Calculated results with some random noise added

Formula & Symmetry & System & Theory & Remark & Result \\
\hline
alpha-Al$_2$O$_3$ & - & O-site C complexed with an interstitial Cu atom (C$_{O}$–Cu$_{i}$) & approximate DFT-HSE06 & a level of C_O–Cu_i may be missing & binding energy (positive if they attract) (C_O(-2) + Cu_i(+1) → C_O–Cu_i(-1)) 2.26 eV \\
baddeleyite-type HfO$_2$ & - & missing Hf atom complexed with a missing O atom (v$_{Hf}$–v$_{O}$) & approximate DFT-HSE06 & the host may rearrange around v_Hf–v_O(+1); the host may rearrange around v_Hf(-1) & binding energy (positive if they attract) (v_Hf(-1) + v_O(+2) → v_Hf–v_O(+1)) 1.81 eV \\
rutile TiO$_2$ & - & La diffusing interstitially, triply positive & approximate DFT-r2SCAN & The r2SCAN search in the smaller supercell gave a path whose top lies 0.3 eV above this path's highest saddle in that same cell; r2SCAN's barrier changed by -0.38 eV from the smaller supercell to the larger, so it may not be converged in the cell's size; In r2SCAN a form with the displaced host atom further from the guest, or the host further rearranged, lies up to 0.7 eV below the lowest compact form & migration barrier (in all three dimensions) 1.28 eV \\
beta-Ga$_2$O$_3$ & C2/m & O-site C complexed with Ga-site Zn (C$_{O}$–Zn$_{Ga}$) & approximate DFT-HSE06 & - & binding energy (positive if they attract) (C_O(0) + Zn_Ga(-1) → C_O–Zn_Ga(-1)) -0.45 eV \\
4H-SiC & - & C-site F complexed with Si-site vanadium & approximate DFT-HSE06 & at or just beyond a band edge in HSE06 & transition level above valence band (-1/-2) 2.98 eV \\
AlN & - & Al-site Be complexed with Al-site Be (Be$_{Al}$–Be$_{Al}$) & approximate DFT-HSE06 & the host may rearrange around Be_Al–Be_Al(+1) & transition level below conduction band (+1/-1) 4.57 eV \\
β-Si$_3$N$_4$ & - & Si-site Ti complexed with a missing Si atom (Ti$_{Si}$–v$_{Si}$) & approximate DFT-HSE06 & Ti_Si–v_Si(0) can rearrange into a lower defect; the host may rearrange around Ti_Si–v_Si(0); Ti_Si–v_Si can rearrange into a lower defect; v_Si can rearrange into a lower defect & binding energy (positive if they attract) (Ti_Si(0) + v_Si(0) → Ti_Si–v_Si(0)) 0.26 eV \\
Ge & - & diffusion of Ge-site Bi via Ge vacancies, doubly negative, unpaired electrons: 1 & approximate DFT-HSE06 & At the lowest form or the saddle a carrier is only weakly bound, and spreads over much of the supercell; The program warned of excitonic_instability at the lowest form or on the highest hop, so an electronic state may not be the lowest & migration barrier (in all three dimensions) 1.14 eV \\
bixbyite Sc$_2$O$_3$ & - & diffusion of O-site N via O vacancies, singly negative & approximate DFT-HSE06 & - & migration barrier (in all three dimensions) 3 eV \\
zinc-blende InP & F-43m & Be on In's site next to Zn on In's site & approximate DFT-HSE06 & the host may rearrange around Be_In–Zn_In(0) & transition level above valence band (0/-2) 0.01 eV \\
monoclinic ZrO$_2$ & P2$_1$/c & O-site Cl complexed with Zr-site Nb (Cl$_{O}$–Nb$_{Zr}$) & approximate DFT-HSE06 & - & transition level below conduction band (0/-1) 0.28 eV \\
ordered zinc-blende Si$_{0.5}$Ge$_{0.5}$ & - & Zn diffusing interstitially, net charge 0 & approximate DFT-r2SCAN & - & migration barrier (in all three dimensions) 0.98 eV \\
GaN & - & Ga-site Zn complexed with an interstitial F atom (Zn$_{Ga}$–F$_{i}$) & approximate DFT-HSE06 & Zn_Ga–F_i can rearrange into a lower defect; F_i can rearrange into a lower defect & binding energy (positive if they attract) (Zn_Ga(-1) + F_i(0) → Zn_Ga–F_i(-1)) 0.5 eV \\
zinc-blende GaAs & F-43m & C on As's site next to Se on As's site & approximate DFT-HSE06 & - & binding energy (positive if they attract) (Fermi level at the valence band's top) 0.36 eV \\
bixbyite In$_2$O$_3$ & Ia-3 & In-site Ga complexed with a missing O atom (Ga$_{In}$–v$_{O}$) & approximate DFT-HSE06 & - & binding energy (positive if they attract) (between neutral defects) 0.37 eV \\
CuAu-I ordered In$_{0.5}$Ga$_{0.5}$As & P-4m2 & Ga-site Si complexed with a missing In atom (Si$_{Ga}$–v$_{In}$), ordered alloy phase & approximate DFT-HSE06 & Si_Ga–v_In(-1) can rearrange into a lower defect; Si_Ga–v_In can rearrange into a lower defect & transition level above valence band (0/-1) 0.14 eV \\
tetragonal SnO & - & Cl diffusing interstitially, singly negative & approximate DFT-r2SCAN & - & migration barrier (within the (0 0 1) plane) 0.37 eV \\
hexagonal La2O3 & P-3m1 & Hf on La's site next to interstitial O & approximate DFT-HSE06 & the host may rearrange around Hf_La–O_i(-3) & binding energy (positive if they attract) (Hf_La(-1) + O_i(-2) → Hf_La–O_i(-3)) 1.08 eV \\
cubic Y2O3 & Ia-3 & Al on Y's site next to Zr on Y's site & approximate DFT-HSE06 & - & transition level above valence band (+2/+1) 0.53 eV \\
zircon-type ZrSiO$_4$ & - & O-site F complexed with O-site N (F$_{O}$–N$_{O}$) & approximate DFT-HSE06 & - & binding energy (positive if they attract) (between neutral defects) 3.64 eV \\
Si & - & P on a lattice site complexed with Sb on a lattice site (P$_{Si}$–Sb$_{Si}$) & approximate DFT-HSE06 & - & binding energy (positive if they attract) (between neutral defects) 0.15 eV \\
rutile SnO$_2$ & - & Be diffusing interstitially, doubly positive & approximate DFT-HSE06 & - & migration barrier (along [0 0 1]) 0.88 eV \\
ZnS & F-43m & Sn migration by the interstitial mechanism, zinc-blende, charge +2 & approximate DFT-HSE06 & In r2SCAN a form with the displaced host atom further from the guest, or the host further rearranged, lies up to 0.2 eV below the lowest compact form & migration barrier (in all three dimensions) 0.63 eV \\
ZnTe & - & Fe diffusing interstitially, singly positive, unpaired electrons: 3 & approximate DFT-r2SCAN & The search reached its limit of time before it had tried every likely hop, so a lower path is likelier than usual & migration barrier (in all three dimensions) 0.11 eV \\